# A fitted model's guesses for possibly hypothetical materials (not calculations)

aluminium niobate (P2/c), at T = 300 K by ML-r2SCAN+U -> isotopically pure lattice thermal conductivity 9.7 W/(m K)